ML-r²SCAN predicts that Sr<sub>2</sub>IrInC (space group P4/mmm, tetragonal) has an imaginary part of the interband dielectric function at 1.25 eV of 19.9.
ML-r²SCAN predicts that SrAcSi<sub>3</sub>IrPt<sub>3</sub> (space group I4/m, tetragonal) has an E<sub>form</sub> (SOC) of -1.06 eV per atom.
ML-HSE predicts that BaSr<sub>7</sub>Mg<sub>5</sub>Si<sub>8</sub>O<sub>34</sub> (space group I4<sub>1</sub>/acd, tetragonal) has a predicted minimum direct energy gap of 4.64 eV.
ML-r2SCAN+rVV10 predicts that rhombohedral GaBO<sub>3</sub>(10-14) covered by cubic BeS(110) has a minimum interfacial distance of 1.58 angstrom.
ML-r²SCAN predicts that Ni4AgAl5 (space group P4/mmm) has an optical reflectivity R at 650 nm of 42.2 %.
ML-r2SCAN+rVV10 predicts that orthorhombic Ca<sub>3</sub>AsN(110) covered by rhombohedral Al<sub>2</sub>O<sub>3</sub>(01-12) has a minimum interfacial distance of 1.99 angstrom.
ML-r2SCAN shifted to the HSE06 gap+SOC predicts that ZrMo<sub>2</sub>S<sub>6</sub> (space group P-6m2, hexagonal) has an ordinary refractive index at 589 nm of 4.36.
ML-r2SCAN+U predicts that MnTi(AsO<sub>4</sub>)<sub>2</sub> (space group P2<sub>1</sub>/m, monoclinic) has an E-modulus of 88 GPa.